Estimates from a network trained on simulations for real and hypothetical materials

Crystal & Space group & Case & Method & Result \\
\hline
orthorhombic Cd3BeS4 & Pmn2_1 & temperature: 300 & ML-r2SCAN & r2SCAN-BTE orientationally averaged lattice thermal conductivity at 300 K in the isotopically pure limit 6.0 W/mK \\
Cs2H2N10O & P21/m & - & ML-r2SCAN & r2SCAN-BTE orientationally averaged lattice thermal conductivity at 300 K in the isotopically pure limit 0.71 W/mK \\
monoclinic Rb3Mg2ZnAs2PO12 & P2_1/c & at T = 300 K & ML-r2SCAN & k_L (no isotope scattering) 0.90 W/mK \\
cubic Rb2LiVO4 & F-43m & at T = 300 K & ML-r2SCAN+U & k_L (no isotope scattering) 1.17 W/mK \\
tetragonal CaScInGe4Te8 & I4/mmm & - & ML-r2SCAN+rVV10 & r2SCAN-BTE orientationally averaged lattice thermal conductivity at 300 K in the isotopically pure limit 1.05 W/mK \\
orthorhombic Cs2CuNbO4 & Fddd & at T = 300 K & ML-r2SCAN+rVV10 & k_L (no isotope scattering) 0.85 W/mK \\
triclinic Cs8Gd4Pb2O11F6 & P-1 & at T = 300 K & ML-r2SCAN & k_L (no isotope scattering) 1.05 W/mK \\
tetragonal Be2SiO4 & I-42d & temperature: 300 & ML-r2SCAN & r2SCAN-BTE orientationally averaged lattice thermal conductivity at 300 K in the isotopically pure limit 84 W/mK \\
rhombohedral Ag2HfTeO6 & R-3 & at T = 300 K & ML-r2SCAN & k_L (no isotope scattering) 4.3 W/mK \\
triclinic CsAlAs2Se4S & P1 & at T = 300 K & ML-r2SCAN & k_L (no isotope scattering) 0.51 W/mK \\
orthorhombic CuCrSnSe4 & Imma & at T = 300 K & ML-r2SCAN & k_L (no isotope scattering) 6.1 W/mK \\
orthorhombic Ca4SeSCl4 & Ibam & at T = 300 K & ML-r2SCAN+rVV10 & k_L (no isotope scattering) 2.85 W/mK \\
Sr24MnZn7O35 & P212121 & - & ML-r2SCAN & r2SCAN-BTE orientationally averaged lattice thermal conductivity at 300 K in the isotopically pure limit 2.26 W/mK \\
rhombohedral Ag6HfTaTe7I & R3m & temperature: 300 & ML-r2SCAN+rVV10 & r2SCAN-BTE orientationally averaged lattice thermal conductivity at 300 K in the isotopically pure limit 0.71 W/mK \\
Ba3(BO3)As & P63/mmc & at 300 K & ML-r2SCAN & k_L (no isotope scattering) 1.71 W/mK \\
monoclinic ordered AlZn1.5Cd0.5P5 & C2 & at T = 300 K & ML-r2SCAN+rVV10 & k_L (no isotope scattering) 7.8 W/mK \\
cubic PbTe2 & Pa-3 & temperature: 300 & ML-r2SCAN & r2SCAN-BTE orientationally averaged lattice thermal conductivity at 300 K in the isotopically pure limit 0.36 W/mK \\
triclinic KBiTe2 & P1 & - & ML-r2SCAN+rVV10 & r2SCAN-BTE orientationally averaged lattice thermal conductivity at 300 K in the isotopically pure limit 0.59 W/mK \\
orthorhombic Cd3MnO4 & Pmn2_1 & - & ML-r2SCAN+rVV10 & r2SCAN-BTE orientationally averaged lattice thermal conductivity at 300 K in the isotopically pure limit 7.2 W/mK \\
tetragonal Mg32V7MoO40 & P4/m & at T = 300 K & ML-r2SCAN+U & k_L (no isotope scattering) 26.8 W/mK \\
AuGeN & P63mc & - & ML-r2SCAN & r2SCAN-BTE orientationally averaged lattice thermal conductivity at 300 K in the isotopically pure limit 29.6 W/mK \\
ZrCuPS & P3m1 & at 300 K & ML-r2SCAN & k_L (no isotope scattering) 5.6 W/mK \\
Sc2CF2 & P-3m1 & at 300 K & ML-r2SCAN & k_L (no isotope scattering) 9.7 W/mK \\
hexagonal CrInO3 & P-6m2 & at T = 300 K & ML-r2SCAN+U & k_L (no isotope scattering) 15.4 W/mK \\